Machine-learning estimates, not calculations

At the estimated r2SCAN+rVV10 level, a film of Fm-3m ScS (100) on Fm-3m TaC (100) shows a work of separation of 1.26 J/m². At the estimated r2SCAN+rVV10 level, a film of Fd-3m ZnRh2O4 (110) on F-43m TaRuSb (110) shows a work of separation of 3.44 J/m². At the estimated r2SCAN+rVV10 level, a film of Im-3m Na (110) on P-421c Pd4S (110) shows a work of separation of 1.88 J/m². According to estimated r2SCAN+rVV10, P63mc Ru7B3(11-20) on P6422 TaSi2(10-10) has a work of separation of 5.19 J/m².